Estimates, from a fitted model

# ML-estimated Hill shear modulus [gigapascals]; ML-estimated volume per atom [Å³ per atom]
Hf(YSn)₆: 42.9, 26.5
MgCoBi: 34.4, 19.85
TiCu₂C₂: 79, 10.53
Ca₂Cr₂H₈WO₁₄: 23.5, 10.86
K₄Sm₂O₅: 25.5, 19.55
Ti2CoS [P63/mmc]: 74, 14.29
Rb₁₀Au₂₁: 16.7, 25.6
Cr₂AsN [P6₃/mmc, No. 194]: 86, 11.73
CaCuB₂O₅: 41.8, 10.68
Hf₆SiIrC₄: 130, 14.06
Al6P: 40.0, 18.20
ZrN₀.₂₈₀₅O₀.₆₅₄₅: 113, 12.53
BaNiSb [P6₃/mmc, No. 194]: 23.4, 27.6
Al₂BaO₇Yb₂: 76, 12.49
Ba₂O₆P₀.₇₅PrSb₀.₂₅: 53, 15.35
ZnTiS₂Sb₂ [F4̄3m, No. 216]: 36.4, 20.9
Sn0.02V1.98Al20.2 [Fd-3m]: 45.2, 16.61
InGe₂: 19.2, 21.9
Ge₆As₈C₃S₁₃: 10.1, 24.5
F (fluorine): 3.52, 15.15
TeSb₆Ru: 35.1, 27.1
C4MgMo6Si: 109, 11.98
Ba₀.₉₂Ni₄Sb₈.₃₂Sn₃.₆₈: 43.0, 23.5
NaLa₃Bi₆I₄O₁₅: 29.4, 18.93